# Machine-learning estimates for materials that may not exist

compound & space group & method & colour CIELAB (L*) \\
\hline
GaRhNi & I4mm, tetragonal & ML-DFT-r2SCAN & 80.2 \\
AlCu$_{2}$Ir$_{5}$ & I4/mmm, tetragonal & ML-DFT-r2SCAN & 85.3 \\
Ni$_{3}$Mg$_{9}$Sr & C2/m, monoclinic & ML-DFT-r2SCAN & 84.8 \\
Fe$_{11}$YB & F$\bar{4}$3m, cubic & ML-DFT-r2SCAN & 79.7 \\